Machine-learning estimates for materials that may not exist.

ZrCuMg intermetallic in Cmcm by ML-DFT (r2SCAN) -> electrical resistivity at 300 K 32.9 μΩ-cm
ZrFe4P2 in P42/mnm by ML-DFT (r2SCAN) -> electrical resistivity at 300 K 56 μΩ-cm
hafnium boride (HfB2) in I41/amd by ML-PBEsol + spin-orbit coupling -> electrical resistivity at 300 K 6.4 μΩ-cm
As5 Ce6 S1 in C2/m by ML-DFT (r2SCAN) -> electrical resistivity at 300 K 41.9 μΩ-cm
Au4 Cu9 Re3 Ti4 Y1 in Pmmm by ML-DFT (PBEsol) -> electrical resistivity at 300 K 37.6 μΩ-cm
HfNiRhCu in Pmmm by ML-DFT (PBEsol) -> electrical resistivity at 300 K 11.8 μΩ-cm
manganese boride (MnB) in R-3m by ML-DFT (PBEsol) -> electrical resistivity at 300 K 26.5 μΩ-cm
B4 C4 Zr7 in Immm by ML-DFT (r2SCAN) -> electrical resistivity at 300 K 26.2 μΩ-cm
ZrBeIr intermetallic in P63/mmc by ML-DFT (r2SCAN) -> electrical resistivity at 300 K 30.2 μΩ-cm
ScOsSr3 intermetallic in I4mm by ML-DFT (r2SCAN) -> electrical resistivity at 300 K 33.2 μΩ-cm
Bi5 P3 Sb2 in I4mm by ML-DFT (r2SCAN) -> electrical resistivity at 300 K 57 μΩ-cm
Y2Pt2In intermetallic in P4/mbm by ML-PBEsol + spin-orbit coupling -> electrical resistivity at 300 K 37.4 μΩ-cm
Ge2 Nb1 Te2 in I4/mmm by ML-DFT (r2SCAN) -> electrical resistivity at 300 K 39.5 μΩ-cm
Hf2SnSi in P63/mmc by ML-PBEsol + spin-orbit coupling -> electrical resistivity at 300 K 24.4 μΩ-cm
As1 P1 Ta1 in P4/nmm by ML-PBEsol + spin-orbit coupling -> electrical resistivity at 300 K 35.6 μΩ-cm
HfZr2C3 in P6/mmm by ML-DFT (PBEsol) -> electrical resistivity at 300 K 15.8 μΩ-cm